Machine-learning estimates (not calculations).

amorphous Zn0.7Zr0.3O1.3 on GaN by ML-r2SCAN with hybrid band edges (remark: a learned potential made the glass; this method failed a lab check) → electron barrier 0.32 eV
interface between a-Si₀.₇Ca₀.₃O₁.₇ and 1L-MoS₂ by ML-r2SCAN with hybrid band edges (remark: a learned potential made the glass; this method failed a lab check) → electron barrier 3.02 eV